Rough figures, taken from calculations and perturbed at random

Crystal; Space group; Case; Method; Remark; Result
polar orthorhombic HfO2; -; one Ti atom in place of a host Hf atom and the Al_Hf substitutional defect on neighbouring sites; approximate HSE06; "Al_Hf–Ti_Hf(-8) may not be converged; some electrons of Al_Hf–Ti_Hf(-8) may be the host's own"; energy lowering upon pairing, Al_Hf(-1) + Ti_Hf(-2) + 5 e⁻ → Al_Hf–Ti_Hf(-8) 0.16 eV
Al2O3; R-3c; Ge_Al–V_Al pair with charge -2, corundum; approximate HSE06; -; kinetic barrier to long-range diffusion (within the (0 0 1) plane) 2.56 eV